Estimated by a model fitted to DFT

## A-type La$_{2}$O$_{3}$, Sr atom occupying a La lattice site complexed with a C atom occupying a La lattice site
ML-predicted HSE06 results
complex binding energy (neutral pair from neutral constituents, positive = bound): 4.68 eV

## rutile GeO$_{2}$, Be atom occupying a Ge lattice site complexed with an As atom occupying an O lattice site
ML-predicted HSE06 results
complex binding energy (Fermi level in the middle of the gap, positive = bound): 2.38 eV

## bixbyite In2O3 (space group Ia-3), W on In's site next to interstitial N
surrogate HSE06 results
complex binding energy (($\mathrm{W_{In}}$-$\mathrm{N_{i}}$)$^{+4}$ from $\mathrm{W_{In}}^{+3}$ + $\mathrm{N_{i}}^{+1}$, positive = bound): -0.83 eV

## monoclinic ZrO2 (space group P21/c), Mo on Zr's site next to Sr on Zr's site
ML-estimated HSE06 results
complex binding energy (neutral pair from neutral constituents, positive = bound): 4.47 eV

## diamond cubic Si, Pd–vacancy pair
ML-estimated HSE06 results
complex binding energy (neutral pair from neutral constituents, positive = bound): 2.36 eV

## baddeleyite-type HfO$_{2}$, Be interstitial complexed with a Zr atom occupying a Hf lattice site
ML-estimated HSE06 results
complex binding energy (($\mathrm{Zr_{Hf}}$-$\mathrm{Be_{i}}$)$^{-1}$ from $\mathrm{Zr_{Hf}}^{0}$ + $\mathrm{Be_{i}}^{-1}$, positive = bound): 0.24 eV

## 4H-SiC, Sc atom occupying a Si lattice site complexed with an In atom occupying a Si lattice site
estimated HSE06 results
complex binding energy (($\mathrm{In_{Si}}$-$\mathrm{Sc_{Si}}$)$^{0}$ from $\mathrm{In_{Si}}^{0}$ + $\mathrm{Sc_{Si}}^{0}$, positive = bound): 0.17 eV

## rhombohedral AlLaO$_{3}$, Cu atom occupying an Al lattice site complexed with a B atom occupying an Al lattice site
surrogate HSE06 results
complex binding energy (Fermi level in the middle of the gap, positive = bound): 0.32 eV

## α-Al$_{2}$O$_{3}$ (space group R$\bar{3}$c), Cu atom occupying an Al lattice site complexed with a Cd atom occupying an Al lattice site
estimated HSE06 results
complex binding energy (($\mathrm{Cd_{Al}}$-$\mathrm{Cu_{Al}}$)$^{+1}$ from $\mathrm{Cd_{Al}}^{0}$ + $\mathrm{Cu_{Al}}^{+1}$, positive = bound): 0.42 eV

## ZnGaInO$_{4}$ (space group P2/m), Ca atom occupying an In lattice site complexed with an Al atom occupying a Ga lattice site, alloy with ordered site occupancy
ML-predicted HSE06 results
complex binding energy (Fermi level at the conduction band minimum, positive = bound): 0 eV

## β-Si3N4 (space group P63/m), Br on N's site next to Sr on Si's site
estimated HSE06 results
complex binding energy (neutral pair from neutral constituents, positive = bound): 6.32 eV

## cubic BAs (space group F-43m), C on As's site next to Mg on B's site
ML-predicted HSE06 results
complex binding energy (($\mathrm{C_{As}}$-$\mathrm{Mg_{B}}$)$^{-2}$ from $\mathrm{C_{As}}^{-1}$ + $\mathrm{Mg_{B}}^{-1}$, positive = bound): 0.2 eV

## wurtzite AlN, Be interstitial complexed with a S atom occupying a N lattice site
surrogate HSE06 results
complex binding energy (($\mathrm{S_{N}}$-$\mathrm{Be_{i}}$)$^{0}$ from $\mathrm{S_{N}}^{0}$ + $\mathrm{Be_{i}}^{0}$, positive = bound): 0.44 eV

## wurtzite GaN (space group P6$_{3}$mc), Zn atom occupying a Ga lattice site complexed with a Hf atom occupying a Ga lattice site
ML-HSE06 results
complex binding energy (neutral pair from neutral constituents, positive = bound): 3.43 eV

## diamond (C), Sn at a substitutional site complexed with Li at a substitutional site
ML-HSE06 results
complex binding energy (($\mathrm{Li_{C}}$-$\mathrm{Sn_{C}}$)$^{+1}$ from $\mathrm{Li_{C}}^{+1}$ + $\mathrm{Sn_{C}}^{0}$, positive = bound): 5.94 eV

## cubic Sc$_{2}$O$_{3}$, Ti atom occupying a Sc lattice site complexed with a Sn atom occupying a Sc lattice site
estimated HSE06 results
complex binding energy (($\mathrm{Sn_{Sc}}$-$\mathrm{Ti_{Sc}}$)$^{-1}$ from $\mathrm{Sn_{Sc}}^{-1}$ + $\mathrm{Ti_{Sc}}^{0}$, positive = bound): 0.22 eV